These notes report only estimates from a machine-learned model of what the named methods would give, not calculations or measurements. Some random noise has been added.

The entry for substitutional selenium on the Si site at the Si(111) face beneath a layer of Rh2Si (remark: an idealized interface) records the ML-predicted r²SCAN dopant segregation energy (best interface site relative to the semiconductor interior, negative if the interface is preferred) as about -2.15 eV.
The table lists the ML-predicted r²SCAN segregation energy per atom (most stable interface position minus a position inside the semiconductor) for substitutional antimony at an interface site in the amorphous La0.6Al0.4O1.5/Ge(001) stack (remark: an idealized interface; a learned potential made the glass) as -0.6 eV.
Applied to substitutional boron on the Si site at the junction of Fe3Si (D03) and Si(111) (remark: an idealized interface), ML-predicted r²SCAN gives the segregation energy per dopant atom as -0.3 eV.
When substitutional carbon sitting between the TiN film and the Si(001) surface (remark: an idealized interface) is treated with ML-predicted r²SCAN, the interface segregation energy (lowest-energy interface site minus semiconductor bulk site) is -0.38 eV.
The ML-predicted r²SCAN data give the interfacial segregation energy (energy at the preferred interface site, taking the semiconductor interior as zero) for the Na_i defect at the interface of Si(111) with an overlayer of LaOs2 (remark: an idealized interface) as -1.4 eV.
Property: interface segregation energy (referenced to the dopant inside the semiconductor, negative if the best interface site attracts it); system: a single scandium interstitial at the buried interface of TaSi2-covered Ge(111) (remark: an idealized interface); ML-predicted r²SCAN value: -1.9 eV.
The entry for the RuZn3/Si(001) interface with substitutional phosphorus on the Si site (remark: an idealized interface) records the ML-predicted r²SCAN segregation energy (final minus initial energy as the dopant leaves the semiconductor interior for the best interface site) as about -0.7 eV.
For interstitial iron where Pt3In meets Si(110) (remark: an idealized interface), the interface segregation energy (referenced to the dopant inside the semiconductor, negative if the best interface site attracts it) expected from ML-predicted r²SCAN is -2.2 eV.
Result for the chromium interstitial located at the Si(001)/amorphous Al0.6Si0.4O1.7 boundary (remark: an idealized interface; a learned potential made the glass), ML-predicted r²SCAN level, segregation energy (negative when the best interface site is more stable than a site inside the semiconductor): -0.3 eV.
The ML-predicted r²SCAN result for the interface segregation energy of a single cobalt interstitial at the interface of Si(111) with an overlayer of WGe2 (remark: an idealized interface) is about -2.04 eV.
With the ML-predicted r²SCAN functional, the energy of segregation (dopant at the optimal interface site minus dopant in the semiconductor) for the Ti_i defect at the interface of Ni3Ge on Si(111) (remark: an idealized interface) works out to about -1.8 eV.
System: nickel at an interstitial site at the interface of Si(110) with an overlayer of ZrB12 (remark: an idealized interface); functional: ML-predicted r²SCAN; bulk-to-interface segregation energy: -1.3 eV.
Going by ML-predicted r²SCAN, the best-site segregation energy for an extra sulfur atom between lattice sites at the Mo3Si (A15)/Ge(111) interface (remark: an idealized interface) should be -1.9 eV.
The ML-predicted r²SCAN functional places the segregation energy per atom (most stable interface position minus a position inside the semiconductor) for the V3Si (A15)/Si(110) interface with a single arsenic atom replacing Si (remark: an idealized interface) at about -0.9 eV.
